mercury cadmium sulfide (HgCdS2) in Pmn21, No. 31, F-for-S substitution; ML-HSE06 (remark: further charges may be stable); transition level above valence band (+1/0): 1.2 eV
MoSeS in P-3m1, Sb on Se's site; ML-HSE06 (remark: further charges may be stable); transition level above valence band (+1/0): 0.0 eV
AuOF in R-3, No. 148, N-for-O substitution; ML-DD-RSH-CAM (remark: further charges may be stable); transition level above valence band (+1/0): 1.1 eV
copper molybdenum oxide (Cu2MoO4) in Fddd, No. 70, H interstitial; ML-r²SCAN with HSE06 band edges (remark: further charges may be stable); transition level above valence band (+1/0): 1.0 eV
Zn2TiO4 in P4322, F on O's site; ML-r²SCAN with HSE06 band edges (remark: further charges may be stable); transition level above valence band (+1/0): 3.6 eV
C30H44S4 in P-1, No. 2, S-on-C antisite defect; ML-DD-RSH-CAM (remark: further charges may be stable); transition level above valence band (+1/0): 1.0 eV
SrSb2S4 in P21/c, No. 14, Sb-on-Sr antisite defect; ML-HSE06 (remark: further charges may be stable); transition level above valence band (+1/0): 1.5 eV
Zr2SeS3 in C2/m, F on S's site; ML-HSE06 (remark: further charges may be stable); transition level above valence band (+1/0): 1.3 eV
lanthanum gallium garnet in Ia-3d, No. 230, interstitial Ga; ML-DD-RSH-CAM (remark: further charges may be stable); transition level above valence band (+1/0): 6.2 eV
brownmillerite GaScSr2O5, Zr-for-Sc substitution; ML-r²SCAN with HSE06 band edges (remark: further charges may be stable); transition level above valence band (+1/0): 4.1 eV
AgGeAsS in R3m, No. 160, Pd-for-Ag substitution; ML-HSE06 (remark: further charges may be stable); transition level above valence band (+1/0): 0.2 eV
ruthenium(IV) oxide in Pbca, No. 61, La-for-Ru substitution; ML-r²SCAN with HSE06 band edges (remark: further charges may be stable); transition level above valence band (+1/0): 0.7 eV
SnGe3O8 in Immm, No. 71, H interstitial; ML-DD-RSH-CAM (remark: further charges may be stable); transition level above valence band (+1/0): 4.6 eV
zirconium dioxide in Pbca, No. 61, Nb-for-Zr substitution; ML-r²SCAN with HSE06 band edges (remark: further charges may be stable); transition level above valence band (+1/0): 3.9 eV
strontium gallate in P21/c, No. 14, La-for-Sr substitution; ML-HSE06 (remark: further charges may be stable); transition level above valence band (+1/0): 4.8 eV
Rb2CdCl4 in I4/mmm, Li on Cd's site; ML-DD-RSH-CAM (remark: further charges may be stable); transition level above valence band (+1/0): 1.6 eV
LiAsTeO6 in R3, No. 146, O monovacancy; ML-DD-RSH-CAM (remark: further charges may be stable); transition level above valence band (+1/0): 3.4 eV
calcium tellurate in Pbcn, No. 60, interstitial O; ML-HSE06 (remark: further charges may be stable); transition level above valence band (+1/0): 1.9 eV
zinc magnesium sulfide (Zn4MgS5) in I-4m2, No. 119, S-on-Zn antisite defect; ML-HSE06 (remark: further charges may be stable); transition level above valence band (+1/0): 0.7 eV
CuBS2 in I-42d, No. 122, Cl-for-S substitution; ML-HSE06 (remark: further charges may be stable); transition level above valence band (+1/0): 1.9 eV
S2O11P2 in Pnma, No. 62, Br-for-O substitution; ML-r²SCAN with HSE06 band edges (remark: further charges may be stable); transition level above valence band (+1/0): 3.2 eV
Ag2MgGeO4 in I-4, interstitial H; ML-HSE06 (remark: further charges may be stable); transition level above valence band (+1/0): 1.9 eV
Hg6Cd2GeTe6S3 in P-3m1, No. 164, S monovacancy; ML-HSE06 (remark: further charges may be stable); transition level above valence band (+1/0): 0.4 eV
copper platinum sulfide (CuPt2S4) in P2/m, No. 10, F-for-S substitution; ML-DD-RSH-CAM (remark: further charges may be stable); transition level above valence band (+1/0): 0.7 eV
KSbH2Cl8 in P-1, interstitial H; ML-DD-RSH-CAM (remark: further charges may be stable); transition level above valence band (+1/0): 3.7 eV
Ni2GaAlS5 in Pmma, S on Ni's site; ML-HSE06 (remark: further charges may be stable); transition level above valence band (+1/0): 0.5 eV
barium calcium iridium oxide (Ba15Ca5Ir8O36) in P321, No. 150, O monovacancy; ML-r²SCAN with HSE06 band edges (remark: further charges may be stable); transition level above valence band (+1/0): 0.7 eV
Ti3O3N2 in Cm, No. 8, H interstitial; ML-DD-RSH-CAM (remark: further charges may be stable); transition level above valence band (+1/0): 3.0 eV
Cs3GaAs2 in P21/c, Ga on Cs's site; ML-DD-RSH-CAM (remark: further charges may be stable); transition level above valence band (+1/0): 0.8 eV
cesium lanthanum actinium sulfide (Cs4LaAc3S8) in R-3m, No. 166, S monovacancy; ML-DD-RSH-CAM (remark: further charges may be stable); transition level above valence band (+1/0): 3.8 eV
wurtzite-stannite MgCu2SiSe4, Al-for-Mg substitution; ML-DD-RSH-CAM (remark: further charges may be stable); transition level above valence band (+1/0): 2.5 eV
potassium magnesium hydride (K2MgH4) in I4/mmm, No. 139, Nb-for-Mg substitution; ML-r²SCAN with HSE06 band edges (remark: further charges may be stable); transition level above valence band (+1/0): 2.9 eV